| compound | space group | method | formation energy [eV/atom] |
|---|---|---|---|
| tetragonal AgCrAl2Te4 | No. 121 | ML-hybrid DFT (HSE06) | -0.37 |
| trigonal SrHf6N8 | No. 162 | ML-DFT (r2SCAN) | -1.79 |
| AgRh2Bi3Ge4Se8 | P-3 | ML-r2SCAN+rVV10 | -0.37 |
| monoclinic Sn2(SO3)2(SO4) | No. 15 | ML-hybrid DFT (HSE06) | -1.25 |
| Ba5BeTa24O66 | P1 | ML-hybrid DFT (HSE06) | -3.01 |
| monoclinic Ge2OSe | No. 6 | ML-r2SCAN+rVV10 | -0.65 |
| tetragonal YAl5 | No. 123 | ML-DFT (r2SCAN) | -0.24 |
| monoclinic Ba4Mo3O10 | No. 12 | ML-r2SCAN+U | -2.67 |